amorphous Ni49Ba33Al18 oxide by ML-r²SCAN+rVV10 (remark: a learned potential made the glass) → formation energy -2.37 eV/atom